Estimates from a network trained on simulations for materials that may not exist (not simulated directly).

We ran ML-r²SCAN on Hf5Ta10Re9Mo6 (R3m, no. 160) and found that its modulus of rigidity (G) is 106 GPa.